Machine-learning estimates, not calculations

m-hafnia, complex of Be at an interstitial site and H at an interstitial site / estimated DFT-HSE06 / binding energy for neutral defects (positive if bound): 2.22 eV
α-quartz silica in P3221, no. 154, complex of S substituting for O and F at an interstitial site / ML-estimated DFT-HSE06 / binding energy for (S_{O}–F_{i})′ from S_{O}^{×} + F_{i}′ (positive if bound): 0.57 eV